Surrogate-model predictions

## P6/mmm MgB2 (10-11) on R-3m RbTbSe2 (10-14)
ML-estimated r2SCAN+rVV10 results
remark: this method failed a lab check: work of separation
separation work: 0.76 J m-2

## P42/mnm MoO2 (001) on Pm-3m Rb3AuO (100)
ML-estimated r2SCAN+rVV10 results
remark: this method failed a lab check: work of separation
separation work: 1 J m-2

## P63/mmc PtSb (10-11) on Fm-3m SrTe (100)
ML-estimated r2SCAN+rVV10 results
remark: this method failed a lab check: work of separation
separation work: 1.01 J m-2

## I4/mmm Sr4As2O (001) on P4/nmm SmSF (001)
ML-estimated r2SCAN+rVV10 results
separation work: 0.57 J m-2

## I-42d SiO2 (100) on R-3m BaTiF6 (01-12)
ML-estimated r2SCAN+rVV10 results
separation work: 2.07 J m-2

## Fd-3m LaPt2 (100) on Fm-3m LaS (100)
ML-estimated r2SCAN+rVV10 results
separation work: 1.66 J m-2

## Pnma PtSi(100) on Fm-3m SnF3(111)
ML-estimated r2SCAN+rVV10 results
remark: this method failed a lab check: work of separation
separation work: 1.08 J m-2

## Fm-3m KCl(100) on C2/m ZnV2O6(001)
ML-estimated r2SCAN+rVV10 results
separation work: 0.27 J m-2

## Im-3m Cs (111) on R-3m Bi2Te2Se (0001)
ML-estimated r2SCAN+rVV10 results
remark: this method failed a lab check: work of separation
separation work: 0.6 J m-2

## P-3m1 Sb2Te (0001) on Fd-3m Ag2MoO4 (111)
ML-estimated r2SCAN+rVV10 results
remark: this method failed a lab check: work of separation
separation work: 0.66 J m-2

## P63/mmc Ti2InN (10-10) on Fm-3m Al (100)
ML-estimated r2SCAN+rVV10 results
separation work: 1.58 J m-2

## P-43m Cu3VSe4(100) on Pnnm FeP2(101)
ML-estimated r2SCAN+rVV10 results
separation work: 1.23 J m-2

## P6/mmm BaAg5(10-10) on Pm-3m NbIr3(100)
ML-estimated r2SCAN+rVV10 results
separation work: 2.93 J m-2

## I-42m V3S (110) on Fm-3m ZrN (100)
ML-estimated r2SCAN+rVV10 results
separation work: 3.51 J m-2

## P3221 SiO2 (10-10) on Pnma Sr2Sn (100)
ML-estimated r2SCAN+rVV10 results
separation work: 2.09 J m-2

## Fd-3m YIr2 (100) on I4/m Hf5Te4 (110)
ML-estimated r2SCAN+rVV10 results
separation work: 2.41 J m-2

## MoB (110)/Cu (111) interface
ML-estimated r2SCAN+rVV10 results
remark: this method has passed no lab check, and failed one on pairs that react
ideal work of separation (W_sep): 3.48 J m-2

## P-3m1 Ni2In3 (10-10) on P21212 Pd7Se4 (010)
ML-estimated r2SCAN+rVV10 results
separation work: 2.46 J m-2

## Pm-3m TmTl (100) on Pca21 HfO2 (100)
ML-estimated r2SCAN+rVV10 results
remark: this method failed a lab check: work of separation
separation work: 2.87 J m-2

## Pnnm CrB4(001) on P63mc MgTe(10-10)
ML-estimated r2SCAN+rVV10 results
remark: this method failed a lab check: work of separation
separation work: 1.14 J m-2

## Fm-3m Co2MnSi (110) on P6/mmm ThNi2 (10-11)
ML-estimated r2SCAN+rVV10 results
separation work: 3.45 J m-2

## P-1 Bi4O7 (010) on Pmn21 Ag3AsS4 (010)
ML-estimated r2SCAN+rVV10 results
separation work: 0.39 J m-2

## Fm-3m ErAs (100) on Fm-3m CsH (100)
ML-estimated r2SCAN+rVV10 results
remark: this method failed a lab check: work of separation
separation work: 0.38 J m-2

## Pnma PtSi (100) on Pm-3m SrMg (110)
ML-estimated r2SCAN+rVV10 results
separation work: 2.59 J m-2